Estimated by a model fitted to DFT

At the ML-r2SCAN+rVV10 level, an orthorhombic WP₂ (010)/hexagonal WC (112̄0) stack shows an ideal work of separation of 3.2 J/m^2.
At the ML-r2SCAN+rVV10 level, a rhombohedral NiS (112̄0)/orthorhombic Cu₂MgSiS₄ (010) stack (remark: this method failed a lab check: work of separation) shows an ideal work of separation of 0.4 J/m^2.
According to ML-r2SCAN+rVV10, a cubic NaF (100)/tetragonal ZnSb₂O₆ (100) stack has an ideal work of separation of 0.3 J/m^2.
At the ML-r2SCAN+rVV10 level, I4/mcm Ir3Si(001) on Pnma TiSi(110) shows an ideal work of separation of 4.7 J/m^2.
According to ML-r2SCAN+rVV10, a rhombohedral Bi (0001)/orthorhombic Ga (001) stack has an ideal work of separation of 0.6 J/m^2.
According to ML-r2SCAN+rVV10, Pd₂Si (101̄1) with a Ba (110) overlayer (remark: this method has passed no lab check, and failed one on pairs that react) has an ideal work of separation of 2.2 J/m^2.
According to ML-r2SCAN+rVV10, a cubic ScPt (110)/orthorhombic NiGe (001) stack has an ideal work of separation of 2.6 J/m^2.
At the ML-r2SCAN+rVV10 level, P-3m1 Ag2F(10-10) on Fdd2 PdF4(010) (remark: this method failed a lab check: work of separation) shows an ideal work of separation of 2 J/m^2.
According to ML-r2SCAN+rVV10, a rhombohedral BaGeF₆ (101̄0)/orthorhombic MgSiN₂ (010) stack has an ideal work of separation of 0.8 J/m^2.
According to ML-r2SCAN+rVV10, P4/mmm MnIr(110) on P4/n SrBr2(001) (remark: this method failed a lab check: work of separation) has an ideal work of separation of 0.8 J/m^2.
At the ML-r2SCAN+rVV10 level, a hexagonal NbB₂ (101̄1)/hexagonal PtSn (101̄0) stack shows an ideal work of separation of 1.7 J/m^2.
According to ML-r2SCAN+rVV10, a hexagonal Yb₃Si₅ (101̄1)/orthorhombic Ru₂Si (010) stack has an ideal work of separation of 3.4 J/m^2.
According to ML-r2SCAN+rVV10, a rhombohedral RbTbS₂ (101̄4)/rhombohedral KPrS₂ (101̄4) stack has an ideal work of separation of 1 J/m^2.
According to ML-r2SCAN+rVV10, an InSe (0001) (P6₃/mmc)/tetragonal CaGeN₂ (100) stack has an ideal work of separation of 0.5 J/m^2.
At the ML-r2SCAN+rVV10 level, I4/mmm ZrH2(101) on Cmcm NbB(111) shows an ideal work of separation of 3.3 J/m^2.
According to ML-r2SCAN+rVV10, a tetragonal Ta₄N₅ (001)/orthorhombic AgCd₂GaS₄ (100) stack (remark: this method failed a lab check: work of separation) has an ideal work of separation of 1.3 J/m^2.
According to ML-r2SCAN+rVV10, an orthorhombic PdGe (011)/cubic NbIr₃ (100) stack has an ideal work of separation of 3.6 J/m^2.
At the ML-r2SCAN+rVV10 level, a monoclinic MoTe₂ (001)/cubic TiRu (100) stack shows an ideal work of separation of 2.2 J/m^2.
At the ML-r2SCAN+rVV10 level, Pm-3n Mo3Si(110) on P-6m2 WC(10-10) shows an ideal work of separation of 4.8 J/m^2.
According to ML-r2SCAN+rVV10, a cubic PtAl (111)/W (100) (Pm3̄n) stack has an ideal work of separation of 4.8 J/m^2.
At the ML-r2SCAN+rVV10 level, a cubic PtAl (100)/hexagonal HfB₂ (101̄1) stack shows an ideal work of separation of 3 J/m^2.
According to ML-r2SCAN+rVV10, a tetragonal MoSi₂ (101)/orthorhombic BeO₂H₂ (011) stack (remark: this method failed a lab check: work of separation) has an ideal work of separation of 0.7 J/m^2.
According to ML-r2SCAN+rVV10, Fd-3m LaRu2(111) on P42/nmc Nb4O5(100) has an ideal work of separation of 3.6 J/m^2.
At the ML-r2SCAN+rVV10 level, a hexagonal AlTi₄N₃ (0001)/orthorhombic CsPbBr₃ (010) stack (remark: this method failed a lab check: work of separation) shows an ideal work of separation of 2 J/m^2.